Machine-learning estimates, not calculations

| formula | functional | remark | work of separation [J/m^2] |
|---|---|---|---|
| tetragonal VNi3(101) on an antifluorite Rh2P(111) substrate | ML-predicted r2SCAN+rVV10 | - | 4.06 |
| monoclinic TaTe2(20-1) on a tetragonal ZrO2(101) substrate | ML-predicted r2SCAN+rVV10 | this method failed a lab check: work of separation | 0.47 |
| B2 TiTc(100) on a cubic BP(100) substrate | ML-predicted r2SCAN+rVV10 | this method failed a lab check: work of separation | 5.86 |
| cubic RuAl(100) on a hexagonal ZnO(10-10) substrate | ML-predicted r2SCAN+rVV10 | this method failed a lab check: work of separation | 2.31 |